Estimated by a model fitted to DFT

{"compound": "quartz-type GeO2", "system": "Fe_Ge-Ti_Ge pair", "method": "estimated HSE06", "remark": "shallow levels aren't counted", "position of the +1/0 level above the VBM [eV]": 1.18}
{"compound": "wurtzite GaN", "system": "substitutional Zn on the Ga site next to an extra Cl atom between lattice sites", "method": "ML-HSE06", "remark": "shallow levels aren't counted", "E(+1/0) − E_VBM [eV]": 0.02}
{"compound": "rutile SnO2", "system": "Sn monovacancy adjacent to the Fe interstitial", "method": "surrogate HSE06", "remark": "shallow levels aren't counted", "-1/-2 charge-state transition energy above the VBM [eV]": 2.47}
{"compound": "monoclinic ZrO2", "system": "1NN complex of one Cd atom in place of a host Zr atom with the Si-on-Zr substitution", "method": "ML-HSE06", "remark": "shallow levels aren't counted", "(+2/+1) level measured from the valence band maximum [eV]": 0.18}
{"compound": "wurtzite AlN", "system": "single Mn atom replacing Al and C at a site normally held by Al side by side", "method": "ML-HSE06", "remark": "shallow levels aren't counted", "transition level above valence band (-3/-4) [eV]": 5.53}
{"compound": "monoclinic HfO2", "system": "Re_Hf-N_i complex", "method": "estimated HSE06", "remark": "shallow levels aren't counted", "location of ε(0/-1) above the valence band edge [eV]": 3.45}
{"compound": "β-Ga2O3", "system": "W on the Ga sublattice in the first coordination shell of C at a site normally held by O", "method": "estimated HSE06", "remark": "shallow levels aren't counted", "ε(+5/+3) − E_V [eV]": 1.47}
{"compound": "zircon (ZrSiO4)", "system": "nearest-neighbour pair of N on the O sublattice and Re substituting for Zr", "method": "ML-predicted HSE06", "remark": "shallow levels aren't counted", "-2/-3 level, VBM-referenced [eV]": 6.34}